Surrogate-model predictions

At the ML-predicted r2SCAN+rVV10 level, Hf(0001)/Sn-ended Zr₂SnC(0001) (remark: this method has passed no lab check, and failed one on pairs that react) shows an interfacial work of separation of 3.54 J/m².

At the ML-predicted r2SCAN+rVV10 level, fcc Pd(100) deposited on cubic LaRh₂(111) shows an interfacial work of separation of 3.46 J/m².

According to ML-predicted r2SCAN+rVV10, tetragonal TiSb₂(101) deposited on γ′-Cu₃Al(100) has an interfacial work of separation of 1.98 J/m².

At the ML-predicted r2SCAN+rVV10 level, Pt₃Sn(111)/HfGeO₄(112) (remark: this method failed a lab check: a work of adhesion's change between two substrates) shows an interfacial work of separation of 1.31 J/m².

At the ML-predicted r2SCAN+rVV10 level, α-V₃S(100) deposited on hexagonal YCu₅(112̄1) shows an interfacial work of separation of 2.87 J/m².

At the ML-predicted r2SCAN+rVV10 level, Pm-3m Ba3SnO(111) on Fm-3m Ir(111) shows an interfacial work of separation of 2.83 J/m².

At the ML-predicted r2SCAN+rVV10 level, cubic MgPd(100) deposited on cubic FeRh(100) shows an interfacial work of separation of 3.62 J/m².

At the ML-predicted r2SCAN+rVV10 level, face-centered cubic Ag(110) deposited on tetragonal BaNb₄O₆(100) shows an interfacial work of separation of 1.83 J/m².

According to ML-predicted r2SCAN+rVV10, orthorhombic ScGe₂(010) deposited on cubic BaSe(100) (remark: this method failed a lab check: work of separation) has an interfacial work of separation of 0.61 J/m².

At the ML-predicted r2SCAN+rVV10 level, orthorhombic MoO₃(100) deposited on antifluorite Na₂O(111) shows an interfacial work of separation of 0.65 J/m².

At the ML-predicted r2SCAN+rVV10 level, Bi(0001)/RuO₂(110) (remark: this method has passed no lab check, and failed one on pairs that react) shows an interfacial work of separation of 0.91 J/m².

At the ML-predicted r2SCAN+rVV10 level, Fm-3m Mg2Si(111) on Fd-3m Si(100) shows an interfacial work of separation of 1.3 J/m².

According to ML-predicted r2SCAN+rVV10, bcc Na(111) deposited on L12 ThRh₃(111) has an interfacial work of separation of 1.5 J/m².

According to ML-predicted r2SCAN+rVV10, CuAu(101)/LiGaO₂(100) (remark: this method failed a lab check: a work of adhesion's change between two substrates) has an interfacial work of separation of 1.44 J/m².

At the ML-predicted r2SCAN+rVV10 level, enargite-type Cu₃PSe₄(010) deposited on rhombohedral YOF(0001) shows an interfacial work of separation of 0.34 J/m².

According to ML-predicted r2SCAN+rVV10, rutile RuO₂(110) deposited on hexagonal ZnO(0001)A (remark: this method failed a lab check: work of separation) has an interfacial work of separation of 1.85 J/m².